Estimates, from a fitted model

compound | ML-estimated lattice parameter [Å]
AsGa0.75In0.25 [F-43m], 5.870
Ge6Mn4Rh7 [Im-3m], 7.08
Au3Bi2Ce [P-3m1], 5.079
Bi7C12Ir8Ta21 [Fm-3m], 5.283
Ca2PdSi3 [P6/mmm], 8.30
Rb3Ga0.75Al0.25F6 [I41/a], 9.32
MnO6Rb2Se2 [R-3m], 5.704
Sc2NiZn0.92In0.08 [P4/mmm], 4.775
C4CdK2S4 [Fd-3m], 11.58
Ba0.099Fe0.891O [Fm-3m], 6.32
ScCoAl [P63/mmc], 5.972
MgLiI6 [R-3], 7.25
B2CeMn3 [P6/mmm], 5.344
CuGaGd [P63mc], 5.834
CoEu2S5Sr [I4/mcm], 8.22
SrSnHg [P63/mmc], 4.850